{"formula": "C6H13AlS3", "sg": "P1", "xc": "ML-r2SCAN+rVV10", "energy of formation [eV per atom]": -0.2}
{"formula": "Ge2Zn3Al", "sg": "Cm", "xc": "ML-r²SCAN", "energy of formation [eV per atom]": 0.1}
{"formula": "Hf3MnPb3O10", "sg": "P-1", "xc": "ML-r2SCAN+U+rVV10", "energy of formation [eV per atom]": -2.7}
{"formula": "HgCdTeS", "sg": "R3m", "xc": "ML-r2SCAN+rVV10", "energy of formation [eV per atom]": -0.4}
{"formula": "RbBiHgCl6", "sg": "P-31c", "xc": "ML-r2SCAN+rVV10", "energy of formation [eV per atom]": -1.3}
{"formula": "Au2In2Se3S", "sg": "C2", "xc": "ML-r2SCAN+rVV10", "energy of formation [eV per atom]": -0.4}
{"formula": "Ba2Pt6SnAs", "sg": "C2/m", "xc": "ML-r²SCAN", "energy of formation [eV per atom]": -0.7}
{"formula": "Na2Mg3Br8", "sg": "R-3m", "xc": "ML-rev-vdW-DF2", "energy of formation [eV per atom]": -1.5}
{"formula": "Nb6V2GeO15", "sg": "P-4m2", "xc": "ML-r²SCAN", "energy of formation [eV per atom]": -2.6}
{"formula": "Ag2AuBSe4", "sg": "I-4", "xc": "ML-r2SCAN+rVV10", "energy of formation [eV per atom]": 0.0}
{"formula": "LiCaVO4", "sg": "Cmcm", "xc": "ML-r²SCAN", "energy of formation [eV per atom]": -2.9}
{"formula": "CaBa3Tl", "sg": "Cmcm", "xc": "ML-PBEsol", "energy of formation [eV per atom]": -0.2}